Output of a DFT surrogate for materials that may not exist (not calculations).

| formula | symmetry | system | functional | remark | result |
|---|---|---|---|---|---|
| HgZn$_2$S$_3$ | Fdd2 | Ni replacing Zn (Ni$_{Zn}$) | ML-r2SCAN with HSE06 band edges | further charges may be stable | (0/+1) level relative to the valence band maximum 0.35 eV |
| Y$_2$IrRu$_3$ | Cm | (001) face | ML-r2SCAN | - | γ$_{surf}$ 1.92 J/m² |